Properties predicted by machine learning for known or invented materials:

chromium niobate (space group No. 109) by ML-r²SCAN → energy of formation -2.74 eV per atom
WCdMg2O6 (space group No. 146) by ML-r²SCAN → static permittivity 17.1
Ba0.5Pb0.5TiO3/Sr0.5Ca0.5Sn0.75Ge0.25O3 on KTaO3(001) by an ML model of a dielectric-dependent hybrid+SOC (remark: this method failed a lab check) → electron barrier from the first layer into the second 0.30 eV
cubic Na2S(111) deposited on tetragonal K2HgO2(001) by ML-r2SCAN+rVV10 with HSE06 band edges → valence offset (film less substrate) 0.68 eV
(0 1 3) Fe4LuSi2 surface (space group No. 58) by ML-RPBE → adsorption energy of CO by RPBE -1.75 eV
Se0.78As0.14Ge0.08 glass by ML-r2SCAN+D3 (remark: a learned potential made the glass) → formation energy -0.02 eV/atom
cubic Tm2O3(110) deposited on orthorhombic GeS(100) by ML-r2SCAN+rVV10 (remark: this method failed a lab check) → work of separation 0.96 J/m²
Sr2Mo2O7 (space group Cm), at 300 K by ML-r2SCAN+U → isotopically pure lattice thermal conductivity 3.5 W/(m K)
Ni5Pt4 (space group I4/mmm), (001) surface by ML-RPBE → adsorption energy of H by RPBE -0.28 eV
amorphous Te54Si31Al10Zn5 oxide by ML-r2SCAN+rVV10 (remark: a learned potential made the glass) → density 4.40 g/cm³
ScAl3 on InP(001) by ML-r²SCAN → interface energy 0.30 J/m²
amorphous SiO2/HfO2 with an oxide layer of 50% Ge and 50% W by ML-r²SCAN (remark: a learned potential made the glass; this method failed a lab check; the HfO2 is largely crystalline) → threshold shift -0.198 V
Sc/AlGaAs2(001) Schottky junction by ML-r²SCAN → interface energy -2.52 J/m²
Ta2TiGa3Ge6 (space group P4/mnc), (201) surface by ML-r²SCAN → surface energy 1.18 J/m²
Zr2SrCl10 (space group No. 15) by ML-r²SCAN → hole mass 8.2 m_e
HgCuAgSiSe4 (space group No. 82), Hf_Ag center by ML-DD-RSH-CAM (remark: further charges may be stable) → transition level above valence band (+1/0) 1.17 eV
BiEuRa2O6 (space group No. 148), Li_Bi center by ML-r2SCAN with HSE06 band edges (remark: further charges may be stable) → transition level above valence band (0/-1) 0.78 eV
W(110) on CoSi2(110) (fluorite structure) by ML-r2SCAN+rVV10 (remark: this method failed a lab check) → work of separation 4.88 J/m²
Ge0.53Se0.34Ta0.13 glass by an ML model of a learned potential → density 5.14 g/cm³
NiAl(110) on ZnTiO3(0001) (ilmenite structure) by ML-r2SCAN+rVV10 with HSE06 band edges → electron barrier 1.32 eV
ordered Ga0.375Al0.625 (space group No. 65) by ML-r²SCAN → bulk modulus 81 GPa
Se0.59Ge0.21Sb0.2 glass by ML-r2SCAN+D3 (remark: a learned potential made the glass) → estimated gap without tail states 1.58 eV
Hg·NH3 (space group Aem2) by ML-r2SCAN+rVV10 → shear modulus 7.1 GPa
Sn3Ba3Rb6Te4Se8 (space group No. 18), temperature: 300 by ML-r2SCAN+rVV10 → mean lattice thermal conductivity with one isotope of each element at 300 K by the Boltzmann equation in r2SCAN 0.37 W/(m K)